Machine-learning estimates

With ML-r2SCAN+rVV10, we obtain for SrNbTe2 (P-6m2) a mean sound speed of 2.63 km/s. Calculations on cubic Sc₃IrSr (P2₁3) with ML-r2SCAN yield a mean sound speed of 1.97 km/s. With ML-r2SCAN, we obtain for tetragonal HfMgSnC (P4/mmm) a mean sound speed of 3.17 km/s. Calculations on tetragonal Y₁₂Ti₆Zn₁₀SnPd₃ (P4/mmm) with ML-r2SCAN yield a mean sound speed of 2.88 km/s. With ML-r2SCAN, we obtain for orthorhombic Y₄VFeSn₅ (Pmc2₁) a mean sound speed of 2.83 km/s. Calculations on monoclinic Na₃TlF₆ (P2/m) with ML-r2SCAN+U yield a mean sound speed of 2.31 km/s. With ML-r2SCAN, we obtain for trigonal HfZrAlRh (P3₂21) a mean sound speed of 2.60 km/s. Calculations on triclinic Se₅H₄KNO₃S (P1̄) with ML-r2SCAN+rVV10 yield a mean sound speed of 1.71 km/s. With ML-r2SCAN+rVV10, we obtain for La7Nd8Te11CS3 (R-3m) a mean sound speed of 2.50 km/s. Calculations on orthorhombic BiCu₂Al₃ (Fdd2) with ML-r2SCAN yield a mean sound speed of 2.57 km/s. Calculations on cubic La₄TaP₈Pd₂Ru₈ (Fm3̄m) with ML-r2SCAN yield a mean sound speed of 3.24 km/s. With ML-r2SCAN, we obtain for monoclinic Hf₃ZrN (Cm) a mean sound speed of 2.83 km/s.